Estimated by a model fitted to DFT

At the estimated HSE06 level, a complex of Ag at an Al site and a Zn_Al substitution in corundum (Al2O3) shows a reaction energy gain for Ag_Al(+1) + Zn_Al(+1) → Ag_Al–Zn_Al(+2) of 0.02 eV.

At the ML-predicted HSE06 level, interstitial F next to interstitial Mn in monoclinic HfO2 shows a binding energy when E_F lies at the conduction band's bottom of 0.1 eV.

According to ML-predicted HSE06, a single Li interstitial adjacent to Sn substituting for Zn in wurtzite ZnO has an equilibrium binding energy at the valence band's top of -0.95 eV.

At the surrogate HSE06 level, a N atom occupying a Si site next to Se in place of one Si atom in 4H-SiC shows a binding energy of the pair in charge state 0 of 1.19 eV.

According to ML-predicted HSE06, a complex of hafnium replacing a gallium atom and sulfur at a nitrogen site in wurtzite GaN has a binding energy with the Fermi level at the valence band's top of -0.75 eV.

At the ML-predicted HSE06 level, Y at a site normally held by Zr directly beside one Li atom in an interstitial position in monoclinic ZrO2 (P21/c) shows a fixed-charge binding energy (q = +1) of 0.16 eV.

According to ML-HSE06, the Na_i defect and a vacancy on the Si sublattice on neighbouring sites in α-quartz SiO2 (P3221) has a binding energy for v_Si(-4) + Na_i(+1) → v_Si–Na_i(-3) of 5.39 eV.

According to ML-predicted HSE06, As occupying one N site and Si occupying one Al site on neighbouring sites in w-AlN has a neutral complex dissociation energy of 0.48 eV.